Estimates from a network trained on simulations for known or invented materials:

| Crystal | Space group | Case | Functional | Remark | ε(-/0) − E<sub>v</sub> [eV] |
|---|---|---|---|---|---|
| monoclinic O<sub>5</sub>SiY<sub>2</sub> | #15 | carbon incorporated on the oxygen sublattice | ML-HSE06 | further charges may be stable | 3.6 |
| rhombohedral As<sub>4</sub>CdGa<sub>4</sub>Te | #160 | arsenic on the tellurium site | ML-r²SCAN with HSE06 band edges | further charges may be stable | 0.1 |